Approximate values from a learned model (not first-principles results)

ML-r2SCAN with HSE06's shift run on Si₀.₆₉P₀.₃₁O₂.₁₆ glass (remark: a learned potential made the glass; this method failed a lab check) finished: refractive index at a wavelength of 633 nm = 1.487
ML-r2SCAN with HSE06's shift run on boron germanium oxynitride glass (B₀.₆₅Ge₀.₃₅O₀.₈₃₈N₀.₅₅₈) (remark: a learned potential made the glass; this method failed a lab check) finished: refractive index at a wavelength of 633 nm = 1.735
ML-r2SCAN with HSE06's shift run on SiH glass (atomic ratio Si:H = 66:34, mass density 2.163 g cm⁻³) (remark: a learned potential made the glass; this method failed a lab check) finished: refractive index at a wavelength of 633 nm = 3.64
ML-r2SCAN with HSE06's shift run on Y₀.₄₂B₀.₄Ba₀.₁₈O₁.₄₁ glass (remark: a learned potential made the glass; this method failed a lab check) finished: refractive index at a wavelength of 633 nm = 1.799
ML-r2SCAN with HSE06's shift run on magnesium aluminum oxynitride glass (Mg₀.₅₄Al₀.₄₆O₀.₆₀₂N₀.₄₁₉) (remark: a learned potential made the glass; this method failed a lab check) finished: refractive index at a wavelength of 633 nm = 1.877
ML-r2SCAN with HSE06's shift run on Ti₀.₅₇La₀.₂₆Nb₀.₁Al₀.₀₇O₁.₈₉ glass (remark: a learned potential made the glass; this method failed a lab check) finished: refractive index at a wavelength of 633 nm = 2.219
ML-r2SCAN with HSE06's shift run on Ti₀.₉₂B₀.₀₈Ox glass (remark: a learned potential made the glass; this method failed a lab check) finished: refractive index at a wavelength of 633 nm = 2.383
ML-r2SCAN with HSE06's shift run on Ti₀.₆₆Nb₀.₃₄O₂.₁₇ glass (remark: a learned potential made the glass; this method failed a lab check) finished: refractive index at a wavelength of 633 nm = 2.355
ML-r2SCAN with HSE06's shift run on amorphous Sc52B42Ge6 oxide (remark: a learned potential made the glass; this method failed a lab check) finished: refractive index at a wavelength of 633 nm = 1.849
ML-r2SCAN with HSE06's shift run on Zn₀.₅₄Al₀.₃₂Ta₀.₁₄O₁.₃₇ glass (remark: a learned potential made the glass; this method failed a lab check) finished: refractive index at a wavelength of 633 nm = 1.895
ML-r2SCAN with HSE06's shift run on silicon hafnium oxynitride glass (Si₀.₆₁Hf₀.₃₉O₁.₄₅₅N₀.₃₆₄) (remark: a learned potential made the glass; this method failed a lab check) finished: refractive index at a wavelength of 633 nm = 1.840
ML-r2SCAN with HSE06's shift run on Zr₀.₆₆Nb₀.₁₈La₀.₁₆O₂.₀₁ glass (remark: a learned potential made the glass; this method failed a lab check) finished: refractive index at a wavelength of 633 nm = 2.179
ML-r2SCAN with HSE06's shift run on Sn₀.₄₁Zn₀.₃Si₀.₁₇Ga₀.₁₂O₁.₆₄ glass (remark: a learned potential made the glass; this method failed a lab check) finished: refractive index at a wavelength of 633 nm = 1.924
ML-r2SCAN with HSE06's shift run on amorphous Zn44S33Si23 oxide (remark: a learned potential made the glass; this method failed a lab check) finished: refractive index at a wavelength of 633 nm = 1.639
ML-r2SCAN with HSE06's shift run on Si₀.₆Al₀.₃₄P₀.₀₆O₁.₈₆ glass (remark: a learned potential made the glass; this method failed a lab check) finished: refractive index at a wavelength of 633 nm = 1.508
ML-r2SCAN with HSE06's shift run on Sn₀.₅Hf₀.₃₄W₀.₁₆O₂.₁₆ glass (remark: a learned potential made the glass; this method failed a lab check) finished: refractive index at a wavelength of 633 nm = 2.045
ML-r2SCAN with HSE06's shift run on Bi₀.₆₈Ta₀.₂₃La₀.₀₉O₁.₇₃ glass (remark: a learned potential made the glass; this method failed a lab check) finished: refractive index at a wavelength of 633 nm = 2.297
ML-r2SCAN with HSE06's shift run on Zr₀.₇₅Mg₀.₂₅O₁.₇₅ glass (remark: a learned potential made the glass; this method failed a lab check) finished: refractive index at a wavelength of 633 nm = 2.104
ML-r2SCAN with HSE06's shift run on silicon hafnium oxynitride glass (Si₀.₅₇Hf₀.₄₃O₁.₈₂₅N₀.₁₁₇) (remark: a learned potential made the glass; this method failed a lab check) finished: refractive index at a wavelength of 633 nm = 1.764
ML-r2SCAN with HSE06's shift run on Al₀.₇₈H₀.₂₂ glass (mass density 1.936 g cm⁻³) (remark: a learned potential made the glass; this method failed a lab check) finished: refractive index at a wavelength of 633 nm = 3.04
ML-r2SCAN with HSE06's shift run on Hf₀.₄₃La₀.₂₃Zr₀.₁₈Al₀.₁₆O₁.₈ glass (remark: a learned potential made the glass; this method failed a lab check) finished: refractive index at a wavelength of 633 nm = 2.040
ML-r2SCAN with HSE06's shift run on Si₀.₆₉Ga₀.₂₄Al₀.₀₇O₁.₈₅ glass (remark: a learned potential made the glass; this method failed a lab check) finished: refractive index at a wavelength of 633 nm = 1.536
ML-r2SCAN with HSE06's shift run on Si₀.₆₃B₀.₂₄Y₀.₁₃O₁.₈₁ glass (remark: a learned potential made the glass; this method failed a lab check) finished: refractive index at a wavelength of 633 nm = 1.539
ML-r2SCAN with HSE06's shift run on Al₀.₅₃Ge₀.₃₈P₀.₀₉O₁.₇₈ glass (remark: a learned potential made the glass; this method failed a lab check) finished: refractive index at a wavelength of 633 nm = 1.671